Estimated by a model fitted to DFT

- P63/mmc AlTi4N3(0001) on P-31m BaSb2O6(10-11): estimated r2SCAN+rVV10 (remark: this method failed a lab check: work of separation) work of separation 5.3 J/m²